Approximate values: calculated results with some random noise added.

[approximate r²SCAN] The unrelaxed work of adhesion for crystalline Al3W on amorphous Al2O3 with 2 O/nm² between them (remark: a learned potential made the glass) is about 1.5 J m⁻².
The approximate r²SCAN prediction for the energy required to form a vacancy of vacancy-mediated Mn diffusion on the Cu sublattice in fcc Cu is 1.34 eV.
At the approximate r2SCAN (VASP, relaxed) level, the impurity segregation energy from the bulk for the Se dopant occupying void site 2, surrounded by 2 Ti and 6 Si atoms, in the film of amorphous-Ti₀.₅₀Si₀.₅₀-on-Si contact sample 1 is about -1.77 eV.
System: In for Si in plane 4 (site 1, with 4 Si as neighbours) at a contact of amorphous Mo0.33Si0.67 on Si, sample 4; functional: approximate r2SCAN (VASP, relaxed, spin orbit: False); ΔΦBn: 0.25 eV.
Here the work of separation W_sep for face-centered cubic Al(111) grown on tetragonal Ba₂HfS₄(001) (remark: this method failed a lab check: work of separation) is given by approximate r2SCAN+rVV10 as 0.89 J m⁻².
In approximate r²SCAN, the site energy when replacing gallium in the interior of Al₀.₅Ga₀.₅As, with the main interface site taken as zero associated with the Sn-for-Al or Sn-for-Ga substitution at the heterointerface of Al₀.₅Ga₀.₅As on (001)-oriented GaAs (1.56×10¹⁴ atoms/cm²) is about 0.00 eV.
The approximate r2SCAN+rVV10 with HSE06 band edges value of the valence-band offset (Mo₀.₇₅W₀.₂₅S₂ minus PtTeS) for a PtTeS/Mo₀.₇₅W₀.₂₅S₂ heterobilayer (remark: this method failed a lab check: barrier for holes) is about 0.34 eV.
Applied to Ni migration by the interstitial mechanism in Si2N2O (Cmc21, orthorhombic, charge +1, unpaired electrons: 1), approximate r²SCAN gives the energy barrier for migration along [0 0 1] as 0.17 eV.
Note on the Cl-decorated W Σ9(114) grain boundary (GB variant 2, interstitial site 2 plus the roomy substitutional site): energy of segregation per defect with approximate r2SCAN (Ansatz, on a learned potential's structure, coarse mesh, spin orbit: True) is -3.20 eV.
Within approximate r²SCAN, the maximum saddle-point energy of jumps in which the solute moves for vacancy-mediated Ca diffusion on the In sublattice in bixbyite In₂O₃ (q=-4) (remark: The guest and the vacancy have formal charges of one sign, so they may repel, and be kept together only by the definition) comes to 2.28 eV.
[approximate r2SCAN with HSE06 band edges] The n-type Schottky barrier for ZrAl₃/InGaP₂(110) (remark: this method failed its lab check) is 1.0 eV.
Based on approximate r2SCAN+rVV10 with HSE06 band edges, the valence-band offset (BiClTe minus ZrNCl) for a ZrNCl/BiClTe heterobilayer (remark: this method failed a lab check: barrier for holes) is estimated at about 1.4 eV.
The approximate r2SCAN (Ansatz, on a learned potential's structure, mesh ang: 32) result for the energy of segregation per defect of the Ru (202̄1) GB co-doped with P (interstitial position 1) and O (large-volume substitutional position) is -1.38 eV.
For the metastable (+4/+3) thermodynamic transition level below the conduction band edge of Ge at the In position next to C at the O position (Ge_{In}–C_{O}) in bixbyite In₂O₃ (Ia3̄), approximate HSE yields about 1.11 eV.
